- GeO2 (P3121), Cl on O's site: ML-DFT-r2SCAN (remark: further charges may be stable) transition level above valence band (+1/0) 4.37 eV
- NbIn18AgSn2Se16 (P4/mmm): ML-r²SCAN+rVV10 formation energy -0.46 eV/atom
- Na6Li27CdO16 (P42/nmc), Tb on Cd's site, in the growth that favours it most: ML-r²SCAN with HSE06 band edges (remark: further charges may be stable) formation energy with Fermi level in mid gap 1.20 eV
- Mg₄RbP₃ (P4/mmm, #123): ML-DFT-r2SCAN estimated band gap 1.79 eV
- Nb2N3F (P-1): ML-DFT-r2SCAN shear modulus 79 GPa
- non-crystalline (BaO)₀.₄₅(PbO)₀.₄₄(SnO₂)₀.₁₁: ML-r²SCAN with HSE06's shift (remark: a learned potential made the glass; this method failed a lab check) estimated Tauc gap 2.58 eV
- CrNa₃O₄Cl (P4/nmm, #129): ML-DFT-r2SCAN formation energy -2.07 eV/atom
- Mn5Cd3SnSb8 (I-42m): ML-DFT-r2SCAN shear modulus 14.9 GPa
- Si-ended La₂SiO₅ (010) covered by Ag (001): ML-r²SCAN+rVV10 with HSE06 band edges electron barrier 2.30 eV
- non-crystalline Ge₁₃Sb₁₃Te₆Se₆₈: ML-r²SCAN+D3 (remark: a learned potential made the glass) formation energy -0.10 eV/atom
- CuNb3S8 (P21/c): ML-DFT-r2SCAN mean electron effective mass 1.26 m_e
- orthorhombic CaSc₂O₄ (001)/orthorhombic HfGeTe₄ (010) heterojunction: ML-r²SCAN+rVV10 with HSE06 band edges valence offset (film less substrate) -2.33 eV
- PbThP₂O₈(0 0 1) (P2₁/c, #14): ML-DFT-r2SCAN surface energy 0.56 J/m2
- Ga₂GeO₅(11-21) (P-6, #174): ML-DFT-r2SCAN surface energy 0.97 J/m2
- film of WC-type ZrTe (10-10) on tetragonal Bi₂O₂Te (103): ML-r²SCAN+rVV10 (remark: this method failed a lab check) work of separation 0.39 J/m²
- Ti₂BiLiO₆ (R3, #146): ML-r²SCAN, quasi-harmonic to first order mean linear thermal expansion at 300 K by r2SCAN 9.8 10⁻⁶/K
- KHfAsSe (R3m): ML-DFT-r2SCAN estimated band gap 0.82 eV
- Bi₂Se₃O₁₀ (C2/c, #15), substitutional C on the O site: ML-r²SCAN with HSE06 band edges (remark: further charges may be stable) transition level above valence band (0/-1) 3.13 eV
- zinc telluride (ZnTe) (P6₄22, #181), substitutional Fe on the Zn site: an ML model of the study of a defect (r²SCAN+rVV10, against HSE06's band edges) (remark: further charges may be stable) defect's formation energy in mid-gap, under the growth that favours it 0.35 eV
- I4/mmm Hf3Te2(001) on R-3m Sb2S3(0001): ML-r²SCAN+rVV10 (remark: this method failed a lab check) work of separation 0.32 J/m²
- Cu₅Fe₁₀Al₂₁Sc₃ (Imm2, #44): ML-r²SCAN, from the Fermi surface mean plasma frequency 2.45 eV
- RbSb₂Se₄ (P-1, #2), Se vacancy, growth conditions giving the lowest defect formation energy: ML-r²SCAN with HSE06 band edges (remark: further charges may be stable) formation energy with Fermi level in mid gap 0.65 eV
- VNb₃₁Mg₁₆O₉₆(1 2 -2) (P1, #1): ML-DFT-r2SCAN surface energy 1.03 J/m2